# ML estimates for real and hypothetical materials (not calculations)

## AuTaO4 (001) (space group I212121), from the bulk band edges
ML-DFT (r2SCAN) results
IP: 7.72 eV

## KCuReCl6 (0001) (space group R-3)
ML-DFT (r2SCAN) results
H adsorption energy (r2SCAN): 0.59 eV

## LaIrCuN (space group P4/nmm)
ML-DFT (r2SCAN) results
shear modulus: 56 GPa

## Sr2CaMg (space group P4/mmm), calcium–strontium anti-site defect pair, charge: 0
ML-DFT (r2SCAN) results
formation energy of a close antisite pair: -0.03 eV

## K2SrTaAs3 (space group Pnma)
ML-DFT (r2SCAN) results
K0: 25.8 GPa

## Zr2Ta2O9 (110) (space group P2/m)
ML-DFT (r2SCAN) results
IP: 7.19 eV

## amorphous Hf0.53B0.31Zr0.16O1.845
ML-r²SCAN with HSE06's shift results
remark: a learned potential made the glass; this method failed a lab check
predicted Tauc gap: 5.49 eV

## ordered Zr2Al0.5Ga0.5As4Rh (space group P6322)
ML-DFT (r2SCAN) results
formation enthalpy: -0.81 eV atom⁻¹

## ZrW2 on 3C-SiC(001)
ML-r²SCAN with HSE06 band edges results
remark: this method failed a lab check
n-type Schottky barrier height: 0.43 eV

## Ta(Tc) alloy at 550 K
ML-DFT (r2SCAN) results
intergranular segregation free energy: -0.19 eV

## Bi2Ge2O7 (space group C2/c), vanadium atom occupying a germanium lattice site
ML-hybrid DFT (HSE06) results
remark: further charges may be stable
ε(1+/0) − Ev: 2.19 eV

## V2Pd8Pt (space group C2/m)
ML-PBEsol with spin–orbit coupling results
resistivity ρ at 300 K: 56 μΩ·cm

## Th (111) on a Si (111) substrate
ML-r²SCAN+rVV10 with HSE06 band edges results
remark: this method failed a lab check
n-type Schottky barrier height: 0.37 eV

## Mn15Ta4Ge (space group Fd-3m)
ML-DFT (r2SCAN) results
plasma energy ħω_p: 1.42 eV

## In (101)/1L-MoSSe (Se side down) contact
ML-r²SCAN+rVV10 results
unrelaxed interfacial cleavage energy: 0.44 J/m^2

## AgGaO2 (silver gallium oxide) (space group R-3m)
ML-DFT (r2SCAN) results
direction-averaged coefficient of linear thermal expansion (CLTE) at 300 K: 8.0 10⁻⁶/K